Every entry in this file is a machine-learned estimate of what the listed functional would return, not a calculated or measured result. Some random noise has been added.

The surrogate r2SCAN prediction for the bulk-to-interface transfer energy (dopant energy at the best interface site minus that in the semiconductor) of Al on the Si sublattice at an interface site in the Cu/SiGe(110) stack (remark: an idealized interface) is about -0.84 eV.
We report the surrogate HSE06 binding energy (energy released when two neutral defects form a neutral pair) for a single Si atom replacing S as a nearest neighbour of Nb on the Zn sublattice in zinc-blende ZnS as about 4.14 eV.
The table lists the surrogate r2SCAN relaxed separation work (lower of the values for leaving the impurity on the film or on the substrate) for NiAl(110) bonded to CoSi2(110) (fluorite structure) with O at 1/4 monolayer coverage in between (remark: not checked against measurements) as 1.5 J/m².
With exchange and correlation described by surrogate HSE06, the pair binding energy (neutral charge states, negative if unbound) for the P-on-As substitution directly beside an extra Cu atom between lattice sites in AlAs (F-43m) is 0.5 eV.
Within the surrogate r2SCAN approximation, the segregation energy per atom (most stable interface position minus a position inside the semiconductor) for the Nb3Sn/Si(001) interface with Zn on a host lattice site (remark: an idealized interface) takes the value -2.6 eV.
[surrogate HSE06] The neutral-state binding energy for a pair of adjacent defects in germanium comprising Mn on the Ge sublattice and the Li_Ge substitutional defect is 0.9 eV.
What does surrogate HSE06 give for the binding energy (neutral pair relative to its separate neutral parts, positive if bound) of a complex of Cl occupying one S site and a vacancy left by a missing S atom at nearest-neighbour separation in monolayer WS2? 1.2 eV.
Method: surrogate HSE06; property: defect-pair binding energy (all species neutral, positive for attraction); structure: interstitial Ta next to one Ni atom in place of a host Si atom in SiGe, ordered as zinc blende (the real alloy is random); value: 2.47 eV.
Next is Si (Fd-3m) containing Au at an interstitial site and an extra Zr atom between lattice sites as nearest neighbours, where surrogate HSE06 puts the neutral-pair binding energy at about 1.35 eV.
When B at a site normally held by Sn in the first coordination shell of Be substituting for Sn in litharge-type SnO is treated with surrogate HSE06, the pair binding strength (energy by which the neutral pair lies below its separate neutral constituents) is 0.6 eV.
If you need the interface segregation energy (referenced to the dopant inside the semiconductor, negative if the best interface site attracts it) for Li at an interstitial site at the interface of ErAu (relaxed from COD 1510124) on Si(111) (remark: an idealized interface), surrogate r2SCAN gives about -0.57 eV.
When Re(0001) on Pb-ended PbTiO3(100) (tetragonal perovskite structure) with S at 0.50 monolayer coverage trapped beneath the film (remark: not checked against measurements) is treated with surrogate r2SCAN, the work of separation (relaxed, with the impurity staying on whichever surface gives the lower energy) is 0.2 J/m².
The surrogate r2SCAN number for the segregation energy (final minus initial energy as the dopant leaves the semiconductor interior for the best interface site) of the Fe_i defect at the interface between Ni2Si and SiGe(001) (remark: an idealized interface) is -1.8 eV.
At the surrogate HSE06 level, the binding energy (drop in energy from two distant neutral defects to one neutral pair) for Ni at an interstitial site in the first coordination shell of Se occupying one Ge site in SiGe (F-43m) is 0.9 eV.
The surrogate r2SCAN+rVV10 number for the work of separation of a layer of Cu(111) on a substrate of MoSi-ended Mo3Si(001) (A15 structure) with 6.3 H atoms per square nanometre sandwiched between them (remark: this method has passed no lab check, and failed one on pairs that react) is 2.7 J/m2.
The surrogate HSE06 value of the binding energy (energy released when two neutral defects form a neutral pair) for the first-neighbour pair formed by an empty N lattice site and a single As atom replacing B in cubic BN is 5.1 eV.
